Estimates from a network trained on simulations for possibly hypothetical materials (not calculations)

[ML-r²SCAN] Re8As [P42/mnm]: d ln M/d ln V = 5.01
[ML-r²SCAN] orthorhombic LaNi2Zn5 [Immm, no. 71]: d ln M/d ln V = 3.90
[ML-r²SCAN] orthorhombic Co8GeIn7Sc8Ti16 [Pmmm, no. 47]: d ln M/d ln V = 4.80
[ML-r²SCAN] tetragonal MnNdPtSi2 [I-4m2, no. 119] (remark: 4f moments left out): d ln M/d ln V = 0.63
[ML-r²SCAN] orthorhombic Fe3TaTi4 [Pmmm, no. 47]: d ln M/d ln V = 7.65
[ML-r²SCAN] hexagonal Fe3Ge6Si6V18Y2 [P6_3/mmc, no. 194]: d ln M/d ln V = 3.34
[ML-r²SCAN] NiRhIrAl [P4mm]: d ln M/d ln V = 1.57
[ML-r²SCAN] tetragonal AsInNi6 [P4/mmm, no. 123]: d ln M/d ln V = 4.95